Estimates, from a fitted model

For each compound: ML-estimated band gap [eV]; ML-estimated thermal conductivity λ [W m⁻¹ K⁻¹]; ML-estimated Debye temperature [kelvin]
Y$_{0.1}$Al$_{0.9}$N = 5.06 6.5 795
SnZrO$_{2.7}$Se$_{0.3}$ [Pnma, no. 62] = 2.15 2.40 306
Fe8Te9O27 = 2.88 1.86 317
Cs$_{2}$VO$_{9}$S$_{2}$ = 2.43 1.35 261
Ba2CaWS6 [P21/c] = 1.69 0.93 239
Cu$_{2}$Al$_{4}$Te$_{7}$ = 2.07 4.32 224
Fe$_{0.008}$Pb$_{0.392}$Ca$_{0.3}$Sr$_{0.3}$MoO$_{4}$ [I4$_{1}$/a, no. 88] = 3.41 1.90 318
Ca4Fe3MoO12 = 1.85 2.95 533